These calculated values have been blurred a little, so none is exact

formula & space group & system & functional & remark & result \\
\hline
zincite (ZnO) & - & nearest-neighbour configuration of the Zn monovacancy and S on the O sublattice & approximate HSE06 & S_O–v_Zn can rearrange into a lower defect & 0/-2 charge-state transition energy above the VBM 1.63 eV \\
HfZrO4 & Pc & vacancy left by a missing O atom and one F atom in place of a host O atom side by side, an ordered alloy & approximate HSE06 & - & transition level above valence band (0/-3) 4.94 eV \\